| crystal | method | remark | conduction-band edge of the second layer above that of the first layer [eV] |
|---|---|---|---|
| In0.25Ga0.75As0.6875Sb0.3125/Al0.9375Ga0.0625As0.5Sb0.5 heterojunction (substrate: InP(001)) | ML-HSE06 + SOC | this method failed a lab check | 0.67 |
| Ge0.96875Si0.03125/Ge0.46875Si0.53125 heterojunction (substrate: Si(001)) | ML-HSE06 + SOC | this method failed a lab check | -0.22 |
| Ga0.6875In0.3125Sb/Al0.5625In0.4375As heterojunction (substrate: GaSb(001)) | ML-HSE06 + SOC | this method failed a lab check | -0.12 |
| Ga0.125In0.875As/Al0.3125In0.6875P heterojunction (substrate: In0.6875Al0.3125Sb(001)) | ML-HSE06 + SOC | this method failed a lab check | 0.70 |